Estimates, from a fitted model

# ML-estimated electron work function [electronvolts]; ML-estimated isotropic shear modulus [GPa]; ML-estimated coefficient of thermal conductivity [W m⁻¹ K⁻¹]; ML-estimated formation enthalpy [eV/atom]; ML-estimated melting point [K]
MgAg2GeS4: 5.5 17.3 0.66 -0.66 1169
Ni9Ir: 4.9 91 68 -0.01 1720
CH6NSnF3: 4.9 8.3 1.07 -1.0 398
As1 Zr5: 3.6 54 2.47 -0.59 1838
Co1 Mg2 Os3: 4.0 77 17.0 -0.02 1782
Eu1 O6: 5.5 14.7 1.86 -1.1 615
PbBi0.84Sb1.16Te4: 5.1 20.2 0.91 -0.21 866
Fe2 Na1 Se4 Yb1: 4.0 19.0 1.68 -1.1 1316